Properties predicted by machine learning (not simulated directly):

| crystal | method | unrelaxed work of separation [J/m²] |
|---|---|---|
| monolayer MoS2 on Cu(111) | ML-r2SCAN+rVV10 | 1.00 |
| zirconium silicon selenide/molybdenum disulfide monolayer contact | ML-r2SCAN+rVV10 | 0.29 |
| tin(100)/phosphorene monolayer contact | ML-r2SCAN+rVV10 | 0.46 |
| titanium ditelluride/arsenene monolayer contact | ML-r2SCAN+rVV10 | 0.25 |